# Predictions of a model fitted to DFT for materials that may not exist (not calculations)

We ran ML-r2SCAN+rVV10 with HSE06 band edges on a Zr3O (0001) contact on monoclinic HfZrO4 (001) [ferroelectric hafnia (100)] (remark: this method failed a lab check) and found that its electron barrier is 1.26 eV.